Estimated by a model fitted to DFT

ML-r2SCAN+rVV10 predicts that the Os(0001)–baryte-type BaSO₄(100) interface (remark: this method failed a lab check: a work of adhesion's change between two substrates) has an ideal work of separation (W_sep) of 0.65 J/m^2.

ML-r2SCAN+rVV10 predicts that cubic FeNi₃(100) on a monoclinic Cu₆Sn₅(001) substrate has a separation work of 3.1 J/m^2.

ML-r2SCAN+rVV10 predicts that P63/mmc YCuO2(10-10) on F-43m ZnS(110) has a separation work of 0.77 J/m^2.

ML-r2SCAN+rVV10 gives Fm-3m Pt(111) on Fddd TiSi2(111) a separation work of 4.14 J/m^2.